# Neural-network predictions (not calculations)

amorphous arsenic-selenium-sulfur (3 at.% As, 71 at.% Se and 26 at.% S) by ML-r2SCAN+rVV10 (remark: a learned potential made the glass) => energy of formation ΔEf 0.10 eV/atom
GdPaZr6O16 (I-4m2, No. 119), neutral V_Zr center, Zr-rich by ML-DFT (r2SCAN) => formation energy 15.07 eV
Al3Cd4Ag3Hg2S12 (C2/m, No. 12) by ML-HSE06 with spin-orbit coupling where it matters, over all directions => me* 0.242 mₑ
(221)-oriented Sr2MgWO6 surface (Fm-3m, No. 225), from the bulk band edges by ML-hybrid DFT (HSE06) => ionization potential (IP) 6.06 eV
Sc2PtSi3 (P6_3/mmc, No. 194) by ML-DFT (r2SCAN) => bulk elastic modulus 132 GPa
amorphous La/Nb-doped ZrO2 (17 cation % La and 5 cation % Nb) by ML-r2SCAN+rVV10 (remark: a learned potential made the glass) => density 5.63 g/cm³
Mo2P3 (P2/c) by ML-PBEsol with spin–orbit coupling => ρ(300 K) 72 μΩ cm
VB on BeTe(001) by ML-r2SCAN with HSE06 band edges (remark: this method failed a lab check) => electron Schottky barrier 1.94 eV
RbSr3SbO6 (C2/c) by ML-DFT (r2SCAN) => effective hole mass 5.0 mₑ
BaHf0.5Ge0.5O3–NaSbO3 heterointerface grown on SrTiO3(001) by an ML model of a dielectric-dependent hybrid with spin–orbit coupling (remark: this method failed a lab check) => conduction-band edge of NaSbO3 above that of BaHf0.5Ge0.5O3 -3.72 eV
Sr2CaMoO6 (Fm-3m), Sr and Ca on each other's sites, charge: 0 by ML-DFT (r2SCAN) => close anti-site pair energy 1.38 eV
(100)-oriented ordered Cs0.6K0.4PuCrO6 surface (F-43m, No. 216) by ML-DFT (r2SCAN) => E_surf 0.36 J/m^2
In0.3125Al0.6875Sb–Al0.1875Ga0.8125As heterointerface grown on InP(001) by ML-HSE06 with spin–orbit coupling (remark: this method failed a lab check) => conduction-band edge of Al0.1875Ga0.8125As above that of In0.3125Al0.6875Sb -0.47 eV
CaIn2GeN4 (I-42m, No. 121) by ML-DFT (r2SCAN) => isotropic average of the lattice thermal conductivity tensor at 300 K without isotopic disorder (phonon Boltzmann equation, r2SCAN meta-GGA) 23.9 W/mK
TlS (R-3m, No. 166) by ML-r2SCAN+rVV10 => formation energy -0.28 eV/atom
amorphous Al-doped SiO2 (8 cation % Al) by ML-DFT (r2SCAN) (remark: a learned potential made the glass) => per-atom formation energy -2.93 eV/atom
GaAs0.875Sb0.125–In0.4375Ga0.5625P heterointerface grown on GaAs(001) by ML-HSE06 with spin–orbit coupling (remark: this method failed a lab check) => conduction-band edge of In0.4375Ga0.5625P above that of GaAs0.875Sb0.125 0.24 eV
C22H24N2NiO8 (P-1) by ML-r2SCAN+rVV10 => effective hole mass 11.9 mₑ
V3Pt/Si(110) interface by ML-DFT (r2SCAN) => γ_int 0.44 J/m^2
Ti (P6/mmm, No. 191), dilute solid solution of phosphorus by ML-DFT (r2SCAN) => solution enthalpy referenced to the pure solute element -1.91 eV
YF3(101) [Pnma]/Sr2PdO3(001) [Immm] heterojunction by ML-r2SCAN+rVV10 with HSE06 band edges => valence-band edge of YF3 above that of Sr2PdO3 -5.56 eV
Hf12Nb8C5N10 (Pc, No. 7) by ML-DFT (r2SCAN) => formation energy -1.38 eV/atom
Hf9TiGe2O24 (Imma) by ML-DFT (r2SCAN) => formation energy -3.42 eV/atom
Cr2W3O12 (Pbcn, No. 60) by ML-r2SCAN+U and HSE06 => static k value 6.01